Surrogate-model predictions

Fd-3m Co3O4(100) on Ibam SiSe2(110) / ML-r²SCAN+rVV10 / ideal work of separation 0.7 J/m2
MoSi2(101) [I4/mmm]/YNiSb(110) [F-43m] interface / ML-r²SCAN+rVV10 (remark: this method failed a lab check: work of separation) / ideal work of separation 2.3 J/m2
Ta6S(100) [C2/c]/ScNbO4(110) [P2/c] interface / ML-r²SCAN+rVV10 (remark: this method failed a lab check: work of separation) / ideal work of separation 2.1 J/m2
Ta5B6(010) [Cmmm]/Cr(110) [Im-3m] interface / ML-r²SCAN+rVV10 / ideal work of separation 5.5 J/m2
cubic perovskite-type SrMoO3(110)/Y(0001) interface / ML-r²SCAN+rVV10 (remark: this method has passed no lab check, and failed one on pairs that react) / ideal work of separation 3 J/m2
Ru(0001) on Sr-ended SrMoO3(001) (cubic perovskite structure) / ML-r²SCAN+rVV10 (remark: this method has passed no lab check, and failed one on pairs that react) / ideal work of separation 1.4 J/m2
YPt3(111) [Pm-3m]/AlGaAs2(100) [P-4m2] [zincblende (110)] interface / ML-r²SCAN+rVV10 (remark: this method failed a lab check: work of separation) / ideal work of separation 2.2 J/m2
CuGaS2(101) [I-42d]/InSb(110) [F-43m] interface / ML-r²SCAN+rVV10 / ideal work of separation 0.5 J/m2
NbIr(110) [P4/mmm]/Co2MnSi(110) [Fm-3m] interface / ML-r²SCAN+rVV10 / ideal work of separation 4.8 J/m2
Ca2Sn(001) [Pnma]/ThOTe(001) [P4/nmm] interface / ML-r²SCAN+rVV10 / ideal work of separation 0.6 J/m2
Zr-terminated 211 MAX-type Zr2SnC(0001)/Pd(111) interface / ML-r²SCAN+rVV10 (remark: this method has passed no lab check, and failed one on pairs that react) / ideal work of separation 5.3 J/m2
W2C(010) [Pbcn]/Mo5Si3(101) [I4/mcm] interface / ML-r²SCAN+rVV10 / ideal work of separation 5.3 J/m2